Output of a DFT surrogate for possibly hypothetical materials:

Within ML-r²SCAN, Ca12SrBa3Si8 [Pmc21] is found to have an ε_inf of 13.
Within ML-r²SCAN with HSE06's shift, amorphous Hf0.7Ba0.16Al0.14O1.77 (remark: a learned potential made the glass; this method failed a lab check) is found to have an estimated Eg (Tauc) of 5.6 eV.
Within ML-r²SCAN, the K impurity in Co at T = 800 K is found to have a free energy of grain boundary segregation of -1.9 eV.
Cr2TaO12 [R32] was studied in ML-r²SCAN, where its estimated band gap equals 1.4 eV.